{"formula": "IrGeVO5", "sg": "R3, #146", "xc": "ML-r²SCAN+U", "volume [Å3/atom]": 10.2}